# Neural-network predictions for known or invented materials (not first-principles results)

Within ML-DFT (r2SCAN), neutral V(O) in C₂H₅N₃O₄S₂ in P2₁2₁2₁, No. 19 (O-rich) is found to have an E_f of 2.18 eV.
KScGeTe3 in P21/m was studied in ML-HSE06+D3, where its estimated energy gap equals 1.22 eV.
Within ML-HSE06 with spin–orbit coupling, the Al₀.₀₆₂₅Ga₀.₉₃₇₅As₀.₀₆₂₅Sb₀.₉₃₇₅/CdS₁₋ₓTeₓ (x = 0.3125) heterojunction, coherently strained to (001)-oriented ZnTe (remark: this method failed a lab check) is found to have a conduction band discontinuity ΔEc (positive if higher in CdS₀.₆₈₇₅Te₀.₃₁₂₅) of -0.51 eV.
Within ML-DFT (r2SCAN), Zr5Si3 on AlGaN2(10-10) is found to have a γ_int of 0.75 J m-2.
Within ML-hybrid DFT (HSE06), V(Fe) in FeCoMg₃S₅ in P1, No. 1 (remark: further charges may be stable) is found to have an ε(0/-) − Ev of 1.02 eV.
IrGeSn in P21/c was studied in ML-hybrid DFT (HSE06), where its estimated energy gap equals 0.00 eV.
CuInAlTe4 in I-4 was studied in ML-r²SCAN+rVV10, where its bulk elastic modulus equals 34.5 GPa.
Ga₄Zn₄S₅O₅ in P1̄, No. 2 was studied in ML-hybrid DFT (HSE06), where its ΔHf equals -1.30 eV/atom.
Within ML-DFT (r2SCAN), Sr₄As₇Pd₃Pt₄ in Cm, No. 8 is found to have an electrical resistivity at 300 K of 72 micro-ohm cm.
Within ML-r²SCAN+rVV10, amorphous 50La₂O₃·26.4Ta₂O₅·12.3Al₂O₃·11.3BaO (remark: a learned potential made the glass) is found to have a density (d) of 6.51 g/cm³.
Within ML-hybrid DFT (HSE06), RbYBaS3 in Cmcm is found to have an estimated energy gap of 3.20 eV.
Within an ML model of a dielectric-dependent hybrid with spin–orbit coupling, NaTaO3/AgTa0.25Nb0.75O3 on LaGaO3(001) (remark: this method failed a lab check) is found to have a conduction band discontinuity ΔEc (positive if higher in AgTa₀.₂₅Nb₀.₇₅O₃) of -0.98 eV.
H on Te's site in Cu2Al2TeS3 in C2 (in the growth that favours it most) was studied in ML-r²SCAN with HSE06 band edges (remark: further charges may be stable), where its energy of defect formation with the Fermi level at the gap centre equals 1.81 eV.
Hᵢ in In₂IBr in Amm2, No. 38 was studied in an ML model of the study of a defect (r²SCAN+rVV10, against HSE06's band edges) (remark: further charges may be stable), where its defect formation energy E_f (EF at midgap, most favorable chemical potentials) equals 1.46 eV.
TiSc₂O₅ in Cmc2₁, No. 36 was studied in ML-r²SCANh (remark: without LO-TO splitting), where its ω_max(Γ) equals 777 1/cm.
a BP (111)B/BaSiO₃ (001) junction was studied in ML-r²SCAN+rVV10 (remark: this method failed a lab check), where its interface separation energy equals 1.19 J m-2.
Within ML-DFT (r2SCAN), V₄Nb₅Ta₆N₁₅ in R3̄m, No. 166 is found to have a bulk elastic modulus of 323 GPa.
Within ML-r²SCAN with HSE06 band edges, C(O) in GeS₂O₆ in P2₁/c, No. 14 (in the growth that favours it most) (remark: further charges may be stable) is found to have an energy of defect formation with the Fermi level at the gap centre of 5.39 eV.
Within ML-r²SCAN+rVV10, amorphous Zr₀.₆₄Hf₀.₃₆O₁.₂₄N₀.₅₀₇ (remark: a learned potential made the glass) is found to have a density (d) of 7.13 g/cm³.
Within ML-DFT (r2SCAN), neutral V(O) in fluorite-type germanium(IV) oxide (O-rich) is found to have an E_f of 4.23 eV.
Within ML-r²SCAN+rVV10, CaBaRb₂Br₆ in P2₁/c, No. 14 is found to have an electron band mass of 0.40 mₑ.
amorphous 46.2Al₂O₃·46.2SiO₂·7.7B₂O₃ was studied in ML-r²SCAN+rVV10 (remark: a learned potential made the glass), where its density (d) equals 2.71 g/cm³.
Na2AgScBr6 in R3 was studied in ML-hybrid DFT (HSE06), where its estimated energy gap equals 3.98 eV.
FeRhO2(SO4) in C222 was studied in ML-r²SCAN+U, where its estimated energy gap equals 0.80 eV.
Within ML-r²SCAN+rVV10, the (010) surface of AuAlBr3Cl in P1 is found to have a valence band maximum below the vacuum level of 6.87 eV.
TiZr₂₇Te₂₆ in P6̄m2, No. 187 was studied in ML-DFT (r2SCAN), where its estimated energy gap equals 0.00 eV.
an Ir (111) coating on MoN-ended MoN (112̄0) was studied in ML-r²SCAN+rVV10 (remark: this method failed a lab check), where its work of interfacial separation per unit area equals 4.17 J m-2.
Within ML-hybrid DFT (HSE06), Mn₂PtP₃O₁₂ in C2/c, No. 15 is found to have an estimated energy gap of 1.42 eV.
Ni (111)/1L MoSSe (S side down) was studied in ML-r²SCAN+rVV10, where its Wad (unrelaxed) equals 1.48 J m-2.
Within an ML model of the study of a defect (r²SCAN, against HSE06's band edges), Zr(Ta) in BiTaO₄ (bismuth orthotantalate) in C2/c, No. 15 (remark: further charges may be stable) is found to have a defect formation energy E_f (EF at midgap, most favorable chemical potentials) of -0.18 eV.
NiZnNd₂O₆ in R3̄, No. 148 was studied in ML-r²SCAN+U (remark: 4f levels left out), where its estimated energy gap equals 1.22 eV.
Within ML-r²SCAN+rVV10, TaS₂/1L GeS is found to have a Wad (unrelaxed) of 0.37 J m-2.